Zn₁.₈Mg₀.₂PN₃ has an ML-estimated bandgap of 4.42 electronvolts.

Al₀.₃Sn₀.₇ has an ML-estimated Debye temperature θ_D of 328 kelvins.